crystal & symmetry & method & current spin polarisation P [%] \\
\hline
O6 Pt1 Ru1 Sr1 & P312 & ML-DFT (r2SCAN) & 100 \\
Ac3 Co2 Ga1 Pu6 Ru3 & P1 & ML-DFT (r2SCAN) & -35 \\
Np1 Pd1 Sc3 & I4/mcm & ML-DFT (r2SCAN) & -9 \\
Mn3Ga2Ru6Pt3 & P4mm & ML-DFT (r2SCAN) & 3 \\
Au2 La5 Mn6 Rh5 V6 & Pm & ML-DFT (r2SCAN) & 7 \\
Fe8 Hf3 La1 & Cmme & ML-DFT (r2SCAN) & 30 \\
Ru1 V1 & Pmma & ML-DFT (r2SCAN) & 6 \\
SrRuIrB2 & I-4m2 & ML-DFT (r2SCAN) & -1 \\